Surrogate-model predictions

{"formula": "m-hafnium(IV) oxide", "case": "hydrogen-manganese pair (H_i–Mn_i)", "xc": "ML-predicted HSE06", "remark": "shallow levels aren't counted", "transition level above valence band (+4/+3) [eV]": 1.81}
{"formula": "indium gallium zinc oxide", "sg": "P2/m, No. 10", "case": "sulfur-yttrium pair (S_O–Y_Ga), alloy with ordered site occupancy", "xc": "ML-HSE06", "remark": "shallow levels aren't counted", "transition level above valence band (+4/+2) [eV]": 0.66}
{"formula": "alpha-quartz silicon(IV) oxide", "case": "beryllium-phosphorus pair (Be_Si–P_O)", "xc": "surrogate HSE06", "remark": "shallow levels aren't counted", "transition level above valence band (+1/0) [eV]": 3.45}
{"formula": "zinc-blende carborundum", "case": "boron-chlorine pair (B_Si–Cl_C)", "xc": "ML-estimated HSE06", "remark": "shallow levels aren't counted", "transition level above valence band (+1/0) [eV]": 2.13}
{"formula": "β-gallium sesquioxide", "case": "barium-iron pair (Ba_Ga–Fe_i)", "xc": "ML-estimated HSE06", "remark": "shallow levels aren't counted", "transition level above valence band (+2/+1) [eV]": 0.57}
{"formula": "gallium mononitride", "case": "iodine-beryllium pair (I_N–Be_i)", "xc": "ML-predicted HSE06", "remark": "shallow levels aren't counted", "transition level above valence band (+2/0) [eV]": 3.07}
{"formula": "elemental silicon", "case": "magnesium-tin pair (Mg_Si–Sn_Si)", "xc": "ML-predicted HSE06", "remark": "shallow levels aren't counted", "transition level above valence band (-1/-2) [eV]": 0.93}
{"formula": "α-aluminum(III) oxide", "sg": "R-3c, No. 167", "case": "phosphorus-vacancy pair (P_Al–V_O)", "xc": "ML-predicted HSE06", "remark": "shallow levels aren't counted", "transition level above valence band (+2/0) [eV]": 4.76}
{"formula": "monoclinic ZrO2", "sg": "P21/c", "case": "Hf on Zr's site next to interstitial N", "xc": "surrogate HSE06", "remark": "shallow levels aren't counted", "transition level above valence band (+3/+2) [eV]": 1.07}
{"formula": "hafnium zirconate", "sg": "Pc, No. 7", "case": "zinc-vacancy pair (Zn_Hf–V_O), alloy with ordered site occupancy", "xc": "ML-HSE06", "remark": "shallow levels aren't counted", "transition level above valence band (+2/0) [eV]": 0.92}
{"formula": "rutile SnO2", "sg": "P42/mnm", "case": "vacancy of Sn next to interstitial Cl", "xc": "surrogate HSE06", "remark": "shallow levels aren't counted", "transition level above valence band (0/-1) [eV]": 1.75}
{"formula": "bixbyite yttrium sesquioxide", "case": "calcium-chlorine pair (Ca_Y–Cl_i)", "xc": "surrogate HSE06", "remark": "shallow levels aren't counted", "transition level above valence band (+1/0) [eV]": 0.78}